Estimated by a model fitted to DFT

- ThP(100) on Ag₃PO₄(100): ML-predicted r2SCAN+rVV10 (remark: this method failed a lab check: work of separation) work of separation (WoS) 2.35 J/m^2